Surrogate-model predictions

{"formula": "hexagonal MgB2(10-11)/cubic NdSe(100) interface", "xc": "ML-predicted r2SCAN+rVV10", "work of separation [J/m²]": 1.43}
{"formula": "Pnma IrSi(010) on Fm-3m TiC(100)", "xc": "ML-predicted r2SCAN+rVV10", "work of separation [J/m²]": 2.74}
{"formula": "Im-3m W(110) on C2/c SrAl4O7(001)", "xc": "ML-predicted r2SCAN+rVV10", "remark": "this method failed a lab check: work of separation", "work of separation [J/m²]": 2.34}
{"formula": "cubic GaAs(110)/orthorhombic SrHfO3(001) interface", "xc": "ML-predicted r2SCAN+rVV10", "work of separation [J/m²]": 1.35}
{"formula": "Zr(0001)/fluorite-type CaF2(111)", "xc": "ML-predicted r2SCAN+rVV10", "remark": "this method failed a lab check: a work of adhesion's change between two substrates", "work of separation [J/m²]": 0.78}
{"formula": "cubic LuRh2(100)/cubic TiCoSb(100) interface", "xc": "ML-predicted r2SCAN+rVV10", "remark": "this method failed a lab check: work of separation", "work of separation [J/m²]": 3.15}
{"formula": "Cmcm ZrGe2(010) on P6/mmm BaAg5(10-10)", "xc": "ML-predicted r2SCAN+rVV10", "work of separation [J/m²]": 1.76}
{"formula": "B2 VTc(110)/monoclinic CuAl(001) interface", "xc": "ML-predicted r2SCAN+rVV10", "work of separation [J/m²]": 3.99}
{"formula": "Fm-3m TiN(100) on Fm-3m AcH2(110)", "xc": "ML-predicted r2SCAN+rVV10", "work of separation [J/m²]": 1.21}
{"formula": "Be(0001) on C-ended Ti3AlC(111) (antiperovskite structure)", "xc": "ML-predicted r2SCAN+rVV10", "remark": "this method has passed no lab check, and failed one on pairs that react", "work of separation [J/m²]": 3.87}
{"formula": "orthorhombic Pd2B(010)/cubic HoTl(111) interface", "xc": "ML-predicted r2SCAN+rVV10", "work of separation [J/m²]": 3.06}
{"formula": "bcc Nb(110)/orthorhombic Ti3B4(001) interface", "xc": "ML-predicted r2SCAN+rVV10", "work of separation [J/m²]": 3.39}
{"formula": "fcc Au(111)/hexagonal MoN(10-11) interface", "xc": "ML-predicted r2SCAN+rVV10", "work of separation [J/m²]": 2.39}
{"formula": "rutile RuO2(110)/cubic BaF2(110) interface", "xc": "ML-predicted r2SCAN+rVV10", "remark": "this method failed a lab check: work of separation", "work of separation [J/m²]": 0.79}
{"formula": "β-W(110)/cubic LaPd3(111) interface", "xc": "ML-predicted r2SCAN+rVV10", "work of separation [J/m²]": 3.54}
{"formula": "tetragonal Ir3Si(110)/cubic Si(100) interface", "xc": "ML-predicted r2SCAN+rVV10", "remark": "this method failed a lab check: work of separation", "work of separation [J/m²]": 5.47}
{"formula": "P63/mmc Co(0001) on I4/mcm Nb5Si3(110)", "xc": "ML-predicted r2SCAN+rVV10", "work of separation [J/m²]": 4.02}
{"formula": "rock-salt LiF(100)/cubic GeTe(100) interface", "xc": "ML-predicted r2SCAN+rVV10", "work of separation [J/m²]": 0.21}
{"formula": "Fd-3m MgCu2(110) on P4mm PbTiO3(100)", "xc": "ML-predicted r2SCAN+rVV10", "remark": "this method failed a lab check: work of separation", "work of separation [J/m²]": 1.77}
{"formula": "tetragonal Nb5Si3(100)/cubic MgS(100) interface", "xc": "ML-predicted r2SCAN+rVV10", "remark": "this method failed a lab check: work of separation", "work of separation [J/m²]": 1.59}
{"formula": "Pm-3m Ni3Si(100) on I4/mcm Ir3Si(001)", "xc": "ML-predicted r2SCAN+rVV10", "work of separation [J/m²]": 5.63}
{"formula": "hexagonal Tc(0001)/cubic GaAs(111)B interface", "xc": "ML-predicted r2SCAN+rVV10", "remark": "this method failed a lab check: work of separation", "work of separation [J/m²]": 2.99}
{"formula": "Au(001) on Mo2B(101) (CuAl2 structure)", "xc": "ML-predicted r2SCAN+rVV10", "remark": "this method has passed no lab check, and failed one on pairs that react", "work of separation [J/m²]": 3.44}
{"formula": "hcp Os(10-11)/orthorhombic Ru4Si3(001) interface", "xc": "ML-predicted r2SCAN+rVV10", "work of separation [J/m²]": 4.93}
{"formula": "bcc Cr(100)/pyrite-type RuTe2(100) interface", "xc": "ML-predicted r2SCAN+rVV10", "remark": "this method failed a lab check: work of separation", "work of separation [J/m²]": 1.93}
{"formula": "tetragonal BaTiO3(110)/cubic InP(110) interface", "xc": "ML-predicted r2SCAN+rVV10", "work of separation [J/m²]": 1.17}
{"formula": "hexagonal Zr(0001)/cubic GaP(110) interface", "xc": "ML-predicted r2SCAN+rVV10", "remark": "this method failed a lab check: work of separation", "work of separation [J/m²]": 2.74}
{"formula": "cubic HfC(100)/cubic MgPd(110) interface", "xc": "ML-predicted r2SCAN+rVV10", "work of separation [J/m²]": 1.84}
{"formula": "cubic InP(100)/cubic ZnSe(100) interface", "xc": "ML-predicted r2SCAN+rVV10", "work of separation [J/m²]": 2.63}
{"formula": "P-62m Pt2Ge(10-10) on Pa-3 FeS2(100)", "xc": "ML-predicted r2SCAN+rVV10", "remark": "this method failed a lab check: work of separation", "work of separation [J/m²]": 1.59}
{"formula": "tetragonal Fe2B(101)/orthorhombic YSi(010) interface", "xc": "ML-predicted r2SCAN+rVV10", "work of separation [J/m²]": 2.73}
{"formula": "fcc Au(111)/orthorhombic Ge2ON2(100) interface", "xc": "ML-predicted r2SCAN+rVV10", "remark": "this method failed a lab check: work of separation", "work of separation [J/m²]": 1.79}